GeSb₂Te₄ (0001) covered by AlPO₄ (0001) | ML-r2SCAN+rVV10 with HSE06 band edges | VBM of AlPO₄ relative to GeSb₂Te₄: -3.59 eV
In₄Te₃ (100) covered by Ca₂Si (001) | ML-r2SCAN+rVV10 with HSE06 band edges | VBM of Ca₂Si relative to In₄Te₃: 0.25 eV
CaMg₂As₂ (0001) covered by SnSb₂Te₄ (0001) | ML-r2SCAN+rVV10 with HSE06 band edges | VBM of SnSb₂Te₄ relative to CaMg₂As₂: -0.40 eV
P63/mmc SrCuAs(10-10) on F-43m CdTe(110) | ML-r2SCAN+rVV10 with HSE06 band edges | VBM of SrCuAs relative to CdTe: 1.36 eV
InP (110) covered by Li₂O (111) | ML-r2SCAN+rVV10 with HSE06 band edges | VBM of Li₂O relative to InP: -0.99 eV
MgAl₂Se₄ (0001) covered by Sb₂Te₃ (0001) | ML-r2SCAN+rVV10 with HSE06 band edges | VBM of Sb₂Te₃ relative to MgAl₂Se₄: 0.61 eV
B₆As (101̄1) covered by AlGaAs₂ (001) [zincblende (100)] | ML-r2SCAN+rVV10 with HSE06 band edges | VBM of AlGaAs₂ relative to B₆As: 0.91 eV
ScTaO₄ (111̄) covered by ZnSe (100) | ML-r2SCAN+rVV10 with HSE06 band edges | VBM of ZnSe relative to ScTaO₄: 3.25 eV
GaAs (100) covered by YF₃ (010) | ML-r2SCAN+rVV10 with HSE06 band edges | VBM of YF₃ relative to GaAs: -6.53 eV
R-3m B6O(0001) on P4/nmm SrHCl(001) | ML-r2SCAN+rVV10 with HSE06 band edges | VBM of B₆O relative to SrHCl: 0.34 eV
Fm-3m SrCl2(110) on R-3c Ba3W2O9(01-12) | ML-r2SCAN+rVV10 with HSE06 band edges | VBM of SrCl₂ relative to Ba₃W₂O₉: -0.16 eV
cubic CuI (110) covered by ZnWO₄ (010) | ML-r2SCAN+rVV10 with HSE06 band edges | VBM of ZnWO₄ relative to CuI: -2.74 eV
Cu₂ZnSnS₄ (001) covered by Lu₂O₃ (100), fit 3 | ML-r2SCAN+rVV10 with HSE06 band edges | VBM of Lu₂O₃ relative to Cu₂ZnSnS₄: -2.37 eV
ScPO₄ (100) covered by AgCl (110) | ML-r2SCAN+rVV10 with HSE06 band edges | VBM of AgCl relative to ScPO₄: 2.14 eV
InP (100) covered by Cu₂ZnSiS₄ (010), fit 2 | ML-r2SCAN+rVV10 with HSE06 band edges | VBM of Cu₂ZnSiS₄ relative to InP: -0.67 eV
CaZn₂P₂ (101̄1) covered by ferroelectric orthorhombic HfO₂ (110) | ML-r2SCAN+rVV10 with HSE06 band edges | VBM of HfO₂ relative to CaZn₂P₂: -3.77 eV
Fm-3m Rb2S(110) on Cmc21 Bi2SiO5(110) | ML-r2SCAN+rVV10 with HSE06 band edges | VBM of Rb₂S relative to Bi₂SiO₅: 1.40 eV
BaO (100) covered by Na₄OI₂ (001) | ML-r2SCAN+rVV10 with HSE06 band edges | VBM of Na₄OI₂ relative to BaO: -0.78 eV
Fm-3m HfO2(110) on C2/c SnNb2O6(11-1) | ML-r2SCAN+rVV10 with HSE06 band edges | VBM of HfO₂ relative to SnNb₂O₆: -1.63 eV
hexagonal MoTe₂ (0001) covered by SrMg₂As₂ (0001) | ML-r2SCAN+rVV10 with HSE06 band edges | VBM of SrMg₂As₂ relative to MoTe₂: 0.77 eV
SnO₂ (100) covered by CuPN₂ (101) | ML-r2SCAN+rVV10 with HSE06 band edges | VBM of CuPN₂ relative to SnO₂: 1.94 eV
InGaP₂ (100) [zincblende (110)] covered by cubic C (100) | ML-r2SCAN+rVV10 with HSE06 band edges | VBM of C relative to InGaP₂: -0.02 eV
B₆P (101̄1) covered by ZnO (0001)A | ML-r2SCAN+rVV10 with HSE06 band edges | VBM of ZnO relative to B₆P: -0.72 eV
CuPN₂ (100) covered by monoclinic BiVO₄ (110) | ML-r2SCAN+rVV10 with HSE06 band edges | VBM of BiVO₄ relative to CuPN₂: -1.47 eV
polar orthorhombic ZrO₂ (110) covered by ScNiBi (110) | ML-r2SCAN+rVV10 with HSE06 band edges | VBM of ScNiBi relative to ZrO₂: 4.44 eV
Cu₃NbSe₄ (110) covered by LiC (101) | ML-r2SCAN+rVV10 with HSE06 band edges | VBM of LiC relative to Cu₃NbSe₄: -2.00 eV
La₂O₂Se (0001) covered by polar orthorhombic ZrO₂ (100) | ML-r2SCAN+rVV10 with HSE06 band edges | VBM of ZrO₂ relative to La₂O₂Se: -2.10 eV
PbSb₂O₆ (101̄1) covered by TeO₃ (011̄2), fit 2 | ML-r2SCAN+rVV10 with HSE06 band edges | VBM of TeO₃ relative to PbSb₂O₆: -1.88 eV
MgV₂O₆ (101̄) covered by Cs₂S (001) | ML-r2SCAN+rVV10 with HSE06 band edges | VBM of Cs₂S relative to MgV₂O₆: 2.98 eV
cubic GeTe (100) covered by BiI₃ (0001) | ML-r2SCAN+rVV10 with HSE06 band edges | VBM of BiI₃ relative to GeTe: -2.42 eV
F-43m AlP(110) on I-4 Cu2ZnSnS4(100), fit 2 | ML-r2SCAN+rVV10 with HSE06 band edges | VBM of AlP relative to Cu₂ZnSnS₄: -0.49 eV
Cu₂O (110) covered by orthorhombic CaSnO₃ (010) | ML-r2SCAN+rVV10 with HSE06 band edges | VBM of CaSnO₃ relative to Cu₂O: -2.17 eV